crystal; space group; theory; atomisation energy per atom [eV/atom]
CaOsV2O8; No. 187; ML-r2SCAN meta-GGA; 5.79
Ca3Pt2In; No. 227; ML-r2SCAN meta-GGA; 4.17